A fitted model's guesses for real and hypothetical materials

[ML-DFT (r2SCAN)] Ca3P4 in Fdd2: electron mass parallel to the c-axis = 0.6 m0
[ML-DFT (r2SCAN)] Nd2Ti3O8F2 in Pbcn, No. 60: electron mass parallel to the c-axis = 3 m0
[ML-r2SCAN+U] samarium yttrium tungsten oxide (Sm2YW3O9) in C2/m, No. 12: electron mass parallel to the c-axis = 1.9 m0
[ML-r2SCAN+rVV10] CsKGeH4 in Pmn21, No. 31: electron mass parallel to the c-axis = 0.6 m0
[ML-DFT (r2SCAN)] InF3 in R-3c: electron mass parallel to the c-axis = 0.5 m0
[ML-r2SCAN+U] Sc4BiSbO12 in C2: electron mass parallel to the c-axis = 1.3 m0
[ML-DFT (r2SCAN)] TiGeF6 in C2/m: electron mass parallel to the c-axis = 7 m0
[ML-DFT (r2SCAN)] ZnGaBS4 in Cmcm, No. 63: electron mass parallel to the c-axis = 0.4 m0
[ML-r2SCAN+rVV10] C18H13N5 in P-1, No. 2: electron mass parallel to the c-axis = 4 m0
[ML-r2SCAN+rVV10] C4H4KN3O5 in P21/c, No. 14: electron mass parallel to the c-axis = 5 m0
[ML-r2SCAN+U] yttrium tungsten oxide (Y2W2O7) in I41/a, No. 88: electron mass parallel to the c-axis = 1.9 m0
[ML-r2SCAN+U+rVV10] Rb2VI2Cl4 in I4/mmm, No. 139: electron mass parallel to the c-axis = 1.8 m0
[ML-DFT (r2SCAN)] CsNaGe2As2 in C2221, No. 20: electron mass parallel to the c-axis = 0.5 m0
[ML-r2SCAN+U+rVV10] ruthenium palladium iodide (RuPdI6) in P-31m, No. 162: electron mass parallel to the c-axis = 1.3 m0
[ML-r2SCAN+rVV10] radium strontium calcium selenide (Ra3Sr8CaSe12) in Cm, No. 8: electron mass parallel to the c-axis = 0.4 m0
[ML-DFT (r2SCAN)] RbSbCu2F8 in I422, No. 97: electron mass parallel to the c-axis = 11 m0